These calculated values have been blurred a little, so none is exact

diamond (carbon), Si-Al pair (Si_C–Al_C); approximate hybrid DFT (HSE06); ε(0/+1) − E_v: 1.89 eV
β-trisilicon tetranitride, Ti-Ge pair (Ti_Si–Ge_Si); approximate hybrid DFT (HSE06) (remark: Ge_Si–Ti_Si(-3) has rearranged away from the named sites; some electrons of Ge_Si–Ti_Si(-3) may be the host's own); ε(-3/-1) − E_v: 4.85 eV